BiAlO3/SrSnxTi1−xO3 (x = 0.75) interface, pseudomorphic on CaHfO3(001) | an ML model of a dielectric-dependent hybrid with spin–orbit coupling (remark: this method failed a lab check) | band offset CBM(second layer) − CBM(first layer) 1.48 eV
NaSbO3/BaxPb1−xTiO3 (x = 0.5) interface, pseudomorphic on LaAl0.5Ga0.5O3(001) | an ML model of a dielectric-dependent hybrid with spin–orbit coupling (remark: this method failed a lab check) | band offset CBM(second layer) − CBM(first layer) 0.68 eV
β-AlIn0.25Ga0.75O3/β-Al1.5In0.5O3 on β-Al0.25Ga1.75O3(010) | an ML model of a dielectric-dependent hybrid with spin–orbit coupling (remark: this method failed a lab check) | band offset CBM(second layer) − CBM(first layer) 0.17 eV
β-(AlxGa1−x)2O3 (x = 0.75)/β-Al0.5In0.25Ga1.25O3 interface, pseudomorphic on β-In0.25Ga1.75O3(010) | an ML model of a dielectric-dependent hybrid with spin–orbit coupling (remark: this method failed a lab check) | band offset CBM(second layer) − CBM(first layer) -1.15 eV
β-Al1.25In0.25Ga0.5O3/β-(InxGa1−x)2O3 (x = 0.125) interface, pseudomorphic on β-Al0.25Ga1.75O3(−201) | an ML model of a dielectric-dependent hybrid with spin–orbit coupling (remark: this method failed a lab check) | band offset CBM(second layer) − CBM(first layer) -0.81 eV
Ba0.5Sr0.5Zr0.25Sn0.75O3/Sr0.5Pb0.5ZrO3 on SrTiO3(001) | an ML model of a dielectric-dependent hybrid with spin–orbit coupling (remark: this method failed a lab check) | band offset CBM(second layer) − CBM(first layer) 0.21 eV
SrSnxTi1−xO3 (x = 0.25)/AgNbO3 interface, pseudomorphic on NaNbO3(001) | an ML model of a dielectric-dependent hybrid with spin–orbit coupling (remark: this method failed a lab check) | band offset CBM(second layer) − CBM(first layer) -0.73 eV
LaxBi1−xInO3 (x = 0.5)/CaSnxGe1−xO3 (x = 0.5) interface, pseudomorphic on PrScO3(001) | an ML model of a dielectric-dependent hybrid with spin–orbit coupling (remark: this method failed a lab check) | band offset CBM(second layer) − CBM(first layer) -1.19 eV
β-Al0.25Ga1.75O3/β-Sc2O3 on β-Al0.5Ga1.5O3(001) | an ML model of a dielectric-dependent hybrid with spin–orbit coupling (remark: this method failed a lab check) | band offset CBM(second layer) − CBM(first layer) 1.13 eV
β-Ga2O3/β-Al0.25Ga1.75O3 on β-AlIn0.25Ga0.75O3(010) | an ML model of a dielectric-dependent hybrid with spin–orbit coupling (remark: this method failed a lab check) | band offset CBM(second layer) − CBM(first layer) 0.25 eV
β-Y0.5Ga1.5O3/β-Al0.75In0.25GaO3 on β-AlIn0.25Ga0.75O3(001) | an ML model of a dielectric-dependent hybrid with spin–orbit coupling (remark: this method failed a lab check) | band offset CBM(second layer) − CBM(first layer) -0.02 eV
β-Al0.5In0.25Ga1.25O3/β-AlGaO3 interface, pseudomorphic on β-Al0.5In0.25Ga1.25O3(001) | an ML model of a dielectric-dependent hybrid with spin–orbit coupling (remark: this method failed a lab check) | band offset CBM(second layer) − CBM(first layer) 0.67 eV
β-(AlxGa1−x)2O3 (x = 0.625)/β-Al1.5In0.25Ga0.25O3 interface, pseudomorphic on β-AlIn0.5Ga0.5O3(−201) | an ML model of a dielectric-dependent hybrid with spin–orbit coupling (remark: this method failed a lab check) | band offset CBM(second layer) − CBM(first layer) 0.01 eV
β-Al0.25In0.25Ga1.5O3/β-Al1.25In0.5Ga0.25O3 on β-Al0.25Ga1.75O3(001) | an ML model of a dielectric-dependent hybrid with spin–orbit coupling (remark: this method failed a lab check) | band offset CBM(second layer) − CBM(first layer) 0.41 eV
KTaO3/Ba0.5Ca0.5Sn0.75Ti0.25O3 interface, pseudomorphic on SrTiO3(001) | an ML model of a dielectric-dependent hybrid with spin–orbit coupling (remark: this method failed a lab check) | band offset CBM(second layer) − CBM(first layer) 1.23 eV
KTaO3/NaSbO3 interface, pseudomorphic on SrSn0.5Ti0.5O3(001) | an ML model of a dielectric-dependent hybrid with spin–orbit coupling (remark: this method failed a lab check) | band offset CBM(second layer) − CBM(first layer) -1.26 eV